However they are worded, all statements below give machine-learned estimates of the named method's results, not calculations or measurements. Some random noise has been added.

The segregation energy (energy change on moving the dopant from inside the semiconductor to its most stable interface site) that ML-r2SCAN assigns to the Be_Ge substitutional defect in the interfacial region of Ti5Si3/Ge(110) (remark: an idealized interface) is -1.2 eV.
According to ML-r2SCAN, the segregation energy per dopant atom for Ni at an interstitial site at the boundary between Si(001) and a film of PdAs2 (remark: an idealized interface) equals -1.4 eV.
The ML-r2SCAN data give the segregation energy for C on a host lattice site at the interface that Si(110) forms with BaGe6 (remark: an idealized interface) as -0.86 eV.
Note on V2Ga5 on SiGe(001) with Co at an interstitial site at the interface (remark: an idealized interface): segregation energy per dopant atom with ML-r2SCAN is about -1.84 eV.
Method: ML-r2SCAN; property: segregation energy (minimum dopant energy over interface sites minus its energy within the semiconductor); structure: an interface between amorphous Hf0.9Si0.1O1.45N0.36 and SiGe(001) containing one Sn atom in place of a host Si atom (remark: an idealized interface; a learned potential made the glass); value: 0.15 eV.
With the ML-r2SCAN functional, the segregation energy for a substitutional Se atom at the boundary between Ge(001) and a film of Cd (hcp) (remark: an idealized interface) works out to -2.1 eV.
Result for one S atom in an interstitial position where YGa2 (relaxed from COD 1523117) meets Si(001) (remark: an idealized interface), ML-r2SCAN level, interfacial segregation energy: -4.45 eV.
This section concerns substitutional P on the Si site at the interface between ScIr2 and SiGe(110) (remark: an idealized interface), whose segregation energy (best interface site versus semiconductor bulk, negative values favour pile-up) in ML-r2SCAN is -0.80 eV.
ML-r2SCAN predicts the interface segregation energy for the Pd_i defect at the plane of contact between CaSi (CrB type) and Ge(110) (remark: an idealized interface) to be -0.88 eV.
Question: For an interstitial Pd atom placed at the Zn-on-SiGe(110) interface (remark: an idealized interface), what is the segregation energy in ML-r2SCAN? Answer: -1.9 eV.
Here the bulk-to-interface segregation energy for the Au_i defect placed at the Li-on-SiGe(110) interface (remark: an idealized interface) is given by ML-r2SCAN as -2.7 eV.
Within the ML-r2SCAN approximation, the dopant segregation energy (best interface site relative to the semiconductor interior, negative if the interface is preferred) for PtIn2 on Si(111) with Al at a site normally held by Si at the interface (remark: an idealized interface) takes the value -1.8 eV.
For the segregation energy (minimum dopant energy over interface sites minus its energy within the semiconductor) of one Ta atom in an interstitial position where CoSi meets Ge(111) (remark: an idealized interface), ML-r2SCAN yields -2.80 eV.
Within the ML-r2SCAN approximation, the segregation energy per atom (most stable interface position minus a position inside the semiconductor) for one Cl atom in an interstitial position at the plane of contact between Mo3Ge and Si(110) (remark: an idealized interface) takes the value -0.93 eV.
The table lists the ML-r2SCAN solute segregation energy (energy with the dopant at its preferred interface site less that with it in the semiconductor) for S on the Si sublattice in the interfacial region of W/Si(111) (remark: an idealized interface) as -2.0 eV.
Note on amorphous Zr0.9Al0.1O1.95 on Si(001) with Sb at a site normally held by Si at the interface (remark: an idealized interface; a learned potential made the glass): bulk-to-interface segregation energy with ML-r2SCAN is -0.26 eV.
In the ML-r2SCAN description of substitutional Bi on the Si site at the interface that Si(001) forms with RhIn (relaxed from COD 1539275) (remark: an idealized interface), the dopant segregation energy (positive if the dopant prefers the semiconductor interior to every interface site) is -1.2 eV.
Estimated interfacial segregation energy (energy at the preferred interface site, taking the semiconductor interior as zero) for Mg on a host lattice site at the buried interface of Ir-covered Si(110) (remark: an idealized interface) (ML-r2SCAN): -3.7 eV.
